Compound; Space group; Method; Directionally averaged lattice thermal conductivity κ_l at room temperature for a monoisotopic composition (Peierls–Boltzmann equation, r2SCAN) [W/mK]
LaAl₇Si₃C₉; Pc; ML-r2SCAN+rVV10; 15.9
CaSnGe₂Te₄; I4₁32; ML-r²SCAN; 0.79